Calculated results with some random noise added

crystalline InGaZnO4, with Ga and Zn ordered in rows, Li on the Zn sublattice paired with a vacancy on the Zn sublattice at nearest-neighbour distance by approximate HSE06 → complex binding energy, Li_Zn(-1) + v_Zn(-1) → Li_Zn–v_Zn(-2) 0.14 eV